These calculated values have been blurred a little, so none is exact.

We consider a substitutional Ga impurity (Ge or Si site) at the Ge-on-Si(110) interface (0.8 × 10¹⁴ atoms per square centimeter), for which the approximate r²SCAN segregation energy (from the interior of Si) is -0.45 eV.
The approximate r²SCAN prediction for the segregation energy (from the interior of In0.5Al0.5As) of an interfacial Sn impurity occupying the Al, Ga or In site in the In0.5Al0.5As-on-In0.5Ga0.5As(001) heterostructure (1.44 × 10¹⁴ atoms per square centimeter) is -0.10 eV.
The short answer is that the approximate r²SCAN segregation energy (from the interior of Si0.75Ge0.25) for N_Ge or N_Si at the Si0.75Ge0.25/Si(110) interface (1.19 × 10¹⁴ atoms per square centimeter) (remark: another sort of site lies lower; the alloy is an ordered stand-in) is 0.09 eV.
Approximate r²SCAN puts the segregation energy (from the interior of AlAs) for substitutional Si on the Al or Ga site at the AlAs/GaAs(001) heterointerface (0.78 × 10¹⁴ atoms per square centimeter) at -0.02 eV.
Going by approximate HSE06, the segregation energy (from the interior of Si0.75Ge0.25) for C_Ge or C_Si at the Si0.75Ge0.25/Si(110) interface (1.19 × 10¹⁴ atoms per square centimeter) (remark: the alloy is an ordered stand-in) should be about -0.01 eV.
The predicted segregation energy (from the interior of Si) for Cl_i at the GaP/Si(001) heterointerface (1.69 × 10¹⁴ atoms per square centimeter), using approximate r²SCAN, is about -0.12 eV.
